Output of a DFT surrogate for known or invented materials (not calculations).

Calculations on migration of the Cd vacancy in cubic Cd4TeS3 in P-43m, #215 (ion charge: 2, path: the easiest) with ML-HSE06 on a learned potential's paths yield a migration energy of 0.78 eV.